Neural-network predictions for known or invented materials.

compound, method, valence offset (film less substrate) [eV]
trigonal PbSb2O6 (10-12) on top of cubic BeSe (110), ML-r2SCAN+rVV10 with HSE06 band edges, -1.6
cubic CaF2 (111) on top of hexagonal LaBr3 (10-11), ML-r2SCAN+rVV10 with HSE06 band edges, -2.6
trigonal SiO2 (01-11) on top of tetragonal ZnGeP2 (101), ML-r2SCAN+rVV10 with HSE06 band edges, -3.6
cubic K3AuO (110) on top of cubic CaO (100), ML-r2SCAN+rVV10 with HSE06 band edges, 1.2
orthorhombic MgSiN2 (010) on top of rhombohedral CuGaO2 (01-12), ML-r2SCAN+rVV10 with HSE06 band edges, -1.2
rhombohedral Ga2O3 (10-11) on top of cubic Ba2MgWO6 (100), ML-r2SCAN+rVV10 with HSE06 band edges, -0.9
"cubic KMgF3 (100) on top of monoclinic SrNb2O6 (010), lattice match 2", ML-r2SCAN+rVV10 with HSE06 band edges, -2.2
TiO2 (110) [P4_2/mnm] on top of tetragonal CuGaS2 (110), ML-r2SCAN+rVV10 with HSE06 band edges, -2.3
cubic KTaO3 (100) on top of cubic Ge (100), ML-r2SCAN+rVV10 with HSE06 band edges, -3.8
cubic SiGe (110) on top of cubic Na2Te (110), ML-r2SCAN+rVV10 with HSE06 band edges, 1.8
tetragonal ZnGeP2 (110) on top of cubic GaSb (110), ML-r2SCAN+rVV10 with HSE06 band edges, -0.6
cubic NaBr (110) on top of cubic IrAs3 (110), ML-r2SCAN+rVV10 with HSE06 band edges, -3.7
rhombohedral KNO3 (11-20) on top of cubic HgF2 (110), ML-r2SCAN+rVV10 with HSE06 band edges, 0.5
cubic Cs2TeCl6 (110) on top of rhombohedral Bi2Se3 (0001), ML-r2SCAN+rVV10 with HSE06 band edges, -1.2
cubic Na3OCl (110) on top of hexagonal WS2 (0001), ML-r2SCAN+rVV10 with HSE06 band edges, 0.3
"Pnma MoO3(100) on Pn-3m Cu2O(111), fit 2", ML-r2SCAN+rVV10 with HSE06 band edges, -2.1